Surrogate-model predictions

| Compound | Method | Remark | Work of separation [J/m²] |
|---|---|---|---|
| hexagonal FeSn (0001) deposited on hexagonal LiO (0001) | estimated r2SCAN+rVV10 | this method failed a lab check: work of separation | 0.8 |
| tetragonal CaMoO4 (001) deposited on rhombohedral Bi2Te3 (0001) | estimated r2SCAN+rVV10 | - | 0.3 |
| cubic FeNi3 (100) deposited on tetragonal KInTe2 (110) | estimated r2SCAN+rVV10 | this method failed a lab check: work of separation | 2.1 |
| I4/mcm CoSn2(100) on R-3m Ti8C5(0001) | estimated r2SCAN+rVV10 | - | 3 |
| Fm-3m Th(111) on F-43m CdSe(110) | estimated r2SCAN+rVV10 | this method failed a lab check: work of separation | 1.7 |
| rhombohedral Ni3S2 (10-11) deposited on bcc Na (110) | estimated r2SCAN+rVV10 | - | 1.3 |
| P4/mmm BaNb4O6(100) on I4/mmm WSi2(101) | estimated r2SCAN+rVV10 | - | 2.6 |
| orthorhombic ZrGe2 (021) deposited on cubic LaPd3 (110) | estimated r2SCAN+rVV10 | - | 2.9 |
| hexagonal Sc5Si3 (0001) deposited on α-W (110) | estimated r2SCAN+rVV10 | - | 4.1 |
| Pbam Ti9Se2(010) on I4/mmm TiAl3(001) | estimated r2SCAN+rVV10 | - | 2.7 |
| hexagonal Ru7B3 (0001) deposited on hexagonal WN (0001) | estimated r2SCAN+rVV10 | - | 6.7 |
| I-42d CdSiAs2(110) on Pnma AlO2H(100) | estimated r2SCAN+rVV10 | - | 0.5 |
| P6/mmm LaCu2(0001) on Pm-3m Cu3Au(100) | estimated r2SCAN+rVV10 | - | 3.1 |
| Immm Ti3B4(001) on P63/mmc InGaO3(10-10) | estimated r2SCAN+rVV10 | this method failed a lab check: work of separation | 2.3 |
| Fm-3m ZrO2(111) on P-3m1 CaMg2Bi2(0001) | estimated r2SCAN+rVV10 | - | 0.8 |
| R-3m Y2C(0001) on I41/amd Mo2N(001) | estimated r2SCAN+rVV10 | - | 2.8 |